# Machine-learning estimates for real and hypothetical materials (not simulated directly)

## In0.6875Al0.3125As0.25P0.75/In0.75Al0.25P on InP(110)
ML-HSE06 with spin–orbit coupling results
remark: this method failed a lab check
valence band offset E_v(In0.6875Al0.3125As0.25P0.75) − E_v(In0.75Al0.25P): 0.09 eV

## (100) InAsSe surface [No. 198]
an ML model of the study of adsorption in HSE06+D4 (starting from r2SCAN's structures) results
S adsorption energy (HSE06+D4): 0.19 eV